These calculated values have been blurred a little, so none is exact

compound	space group	system	functional	remark	result
baddeleyite (ZrO2)	-	complex of La on the Zr site and a H_i interstitial	approximate HSE06	-	binding energy for La_Zr(-1) + H_i(+1) → La_Zr–H_i(0) 0.21 eV
monoclinic Ga2O3	-	Fe_Ga substitution paired with a H_i interstitial	approximate HSE06	-	complex binding energy, Fe_Ga(-1) + H_i(+1) → Fe_Ga–H_i(0) 0.81 eV
rock-salt MgO	-	Na_Mg-H_i complex	approximate HSE06	-	binding energy for E_F pinned at mid-gap 1.02 eV
wurtzite BeO	-	nearest-neighbour pair of an interstitial H atom and the V_O defect	approximate HSE06	-	binding energy (positive if they attract) (between neutral defects) 3.02 eV
SiC	-	Zn in interstitial configuration in the +2 charge state, 4H	approximate HSE06	-	diffusion barrier (within the (0 0 1) plane) 1.02 eV
2H-MoS2	P63/mmc	O_S substitution next to a V_S vacancy	approximate HSE06	-	binding energy with the Fermi level at mid-gap -0.14 eV
tetragonal SrTiO3	-	interstitial Cr atoms in charge state +2, unpaired electrons: 4	approximate HSE06	The search reached its limit of time before it had tried every likely hop, so a lower path is likelier than usual; The lowest form's or the saddle's largest moves, in the smaller cell and then in HSE06, add up to over 0.8 Å, so HSE06's value is less sure	migration barrier (in all three dimensions) 2.24 eV
hexagonal GaN	-	F_N substitution next to indium in place of one gallium atom	approximate HSE06	-	energy released by the reaction F_N(+2) + In_Ga(0) → F_N–In_Ga(+2) -0.07 eV
alpha-quartz SiO2	-	C in place of one O atom paired with a K atom at an interstitial site	approximate HSE06	-	fixed-charge binding energy for C_O(-2) + K_i(+1) → C_O–K_i(-1) 3.43 eV
AlAs	F-43m	Te_As with a neighbouring V_As in the 0 charge state, zinc-blende	approximate r2SCAN	-	activation energy for migration (in all three dimensions) 2.37 eV
monoclinic HfO2	P21/c	Ba_Hf-Ta_Hf pair	approximate HSE06	-	binding energy of the complex formed via Ba_Hf(-2) + Ta_Hf(0) → Ba_Hf–Ta_Hf(-2) 0.15 eV
C	Fd-3m	nearest-neighbor pair of a missing carbon atom and substitutional tin on the carbon sublattice	approximate HSE06	-	complex binding energy, Sn_C(0) + v_C(0) → Sn_C–v_C(0) 8.84 eV
rutile GeO2	-	complex of antimony at a germanium site and the oxygen vacancy	approximate HSE06	at or just beyond a band edge in HSE06	transition level above valence band (+1/0) 3.83 eV
bixbyite Y2O3	-	Si on Y's site next to Zr on Y's site	approximate HSE06	-	0/-1 thermodynamic level (from VBM) 5.24 eV
diamond-cubic Ge	Fd-3m	N replacing a Ge atom next to a Sn atom occupying a Ge site	approximate HSE06	-	binding energy with pair and constituents neutral 0.25 eV
bixbyite In2O3	-	nearest-neighbour pair of Hf on the In sublattice and Mo at a site normally held by In	approximate HSE06	-	ε(+3/+2) − E_V 1.47 eV